Estimated by a model fitted to DFT

With ML-estimated r2SCAN+rVV10, we obtain for TaAs$_2$(20$\bar{1}$) covered by Y$_4$C$_5$(010) an ideal work of separation of 2.2 J/m^2.
Calculations on MgPd(110) covered by SrRuO$_3$(100) with ML-estimated r2SCAN+rVV10 yield an ideal work of separation of 2.14 J/m^2.
Calculations on P21/c NdS2(010) on I-42m Cu2CdSnS4(001) with ML-estimated r2SCAN+rVV10 yield an ideal work of separation of 0.81 J/m^2.
With ML-estimated r2SCAN+rVV10, we obtain for P63/mmc Ta2GaC(0001) on F-43m InP(111)B (remark: this method failed a lab check: work of separation) an ideal work of separation of 3.66 J/m^2.
Calculations on Cd(0001)/VSi-terminated A15-type V$_3$Si(001) with ML-estimated r2SCAN+rVV10 (remark: this method has passed no lab check, and failed one on pairs that react) yield an ideal work of separation of 2.07 J/m^2.
Calculations on P4/mmm NbIr(110) on I41/amd WB(001) with ML-estimated r2SCAN+rVV10 yield an ideal work of separation of 5.33 J/m^2.
With ML-estimated r2SCAN+rVV10, we obtain for Sb$_2$Te(0001) covered by ScRh$_3$(111) an ideal work of separation of 2.16 J/m^2.
With ML-estimated r2SCAN+rVV10, we obtain for BiScO$_3$(010) covered by NiAl(110) (remark: this method failed a lab check: work of separation) an ideal work of separation of 1.76 J/m^2.
Calculations on Fm-3m PtIn2(110) on I-4 Ni3P(110) with ML-estimated r2SCAN+rVV10 yield an ideal work of separation of 2.14 J/m^2.
With ML-estimated r2SCAN+rVV10, we obtain for Fe(111) covered by Ti$_3$AlC$_2$(0001) an ideal work of separation of 4.18 J/m^2.
Calculations on SrMg(111) covered by MgCu$_2$(100) with ML-estimated r2SCAN+rVV10 yield an ideal work of separation of 2.02 J/m^2.
With ML-estimated r2SCAN+rVV10, we obtain for MgPd(111) covered by Sn(101) an ideal work of separation of 2.35 J/m^2.
With ML-estimated r2SCAN+rVV10, we obtain for Fd-3m C(110) on I4/mmm Pr2O2Te(103) an ideal work of separation of 1.41 J/m^2.
Calculations on Fm-3m LaTe(100) on Pa-3 ZnSe2(100) with ML-estimated r2SCAN+rVV10 (remark: this method failed a lab check: work of separation) yield an ideal work of separation of 2.09 J/m^2.
Calculations on Au(001)/fluorite-type CdF$_2$(111) with ML-estimated r2SCAN+rVV10 (remark: this method failed a lab check: a work of adhesion's change between two substrates) yield an ideal work of separation of 0.63 J/m^2.
Calculations on ZrSe$_3$(001) covered by YIr$_2$(111) with ML-estimated r2SCAN+rVV10 (remark: this method failed a lab check: work of separation) yield an ideal work of separation of 2.22 J/m^2.
With ML-estimated r2SCAN+rVV10, we obtain for hexagonal GaN(10$\bar{1}$0) covered by Zr$_2$N$_2$S(0001) an ideal work of separation of 1.44 J/m^2.
With ML-estimated r2SCAN+rVV10, we obtain for P6/mmm ThNi2(10-10) on P213 PdGa(110) an ideal work of separation of 3.74 J/m^2.
Calculations on La$_2$O$_2$Se(0001) covered by V$_2$B$_3$(010) with ML-estimated r2SCAN+rVV10 (remark: this method failed a lab check: work of separation) yield an ideal work of separation of 1.76 J/m^2.
Calculations on Ti$_6$Ge$_5$(010) covered by LuIr$_2$(100) with ML-estimated r2SCAN+rVV10 yield an ideal work of separation of 3.88 J/m^2.
Calculations on C2/m BaBiO3(111) on F-43m InP(110) with ML-estimated r2SCAN+rVV10 yield an ideal work of separation of 1.86 J/m^2.
With ML-estimated r2SCAN+rVV10, we obtain for Si$_2$N$_2$O(010) covered by HfB$_2$(10$\bar{1}$1) (remark: this method failed a lab check: work of separation) an ideal work of separation of 2.4 J/m^2.
Calculations on SrO(100) covered by Ta$_5$N$_6$(10$\bar{1}$0) with ML-estimated r2SCAN+rVV10 (remark: this method failed a lab check: work of separation) yield an ideal work of separation of 2.91 J/m^2.
With ML-estimated r2SCAN+rVV10, we obtain for Cu$_2$CdGeS$_4$(010) covered by Ti$_2$AlC(0001) (remark: this method failed a lab check: work of separation) an ideal work of separation of 3.09 J/m^2.
With ML-estimated r2SCAN+rVV10, we obtain for Im-3m Fe(100) on Pnma Mg2SiO4(101) (remark: this method failed a lab check: work of separation) an ideal work of separation of 1.29 J/m^2.
With ML-estimated r2SCAN+rVV10, we obtain for SrSi$_6$N$_8$(100) covered by SrTe(100) an ideal work of separation of 1.3 J/m^2.
Calculations on P42/nmc Nb4O5(100) on Pm-3m Ti3InN(110) with ML-estimated r2SCAN+rVV10 yield an ideal work of separation of 3.74 J/m^2.
Calculations on TiSi$_2$(021) [Cmcm] covered by Ac(100) with ML-estimated r2SCAN+rVV10 yield an ideal work of separation of 2.41 J/m^2.
With ML-estimated r2SCAN+rVV10, we obtain for Fd-3m Ge(111) on Pnma ScAlO3(001) an ideal work of separation of 1.18 J/m^2.
With ML-estimated r2SCAN+rVV10, we obtain for CoAl(111) covered by NiAs(10$\bar{1}$0) an ideal work of separation of 3.31 J/m^2.
Calculations on Pb(111) on ScPO4(100) (zircon structure) with ML-estimated r2SCAN+rVV10 (remark: this method failed a lab check: a work of adhesion's change between two substrates) yield an ideal work of separation of 0.36 J/m^2.
With ML-estimated r2SCAN+rVV10, we obtain for TiAl$_3$(101) covered by ZrTe$_3$(001) an ideal work of separation of 1.31 J/m^2.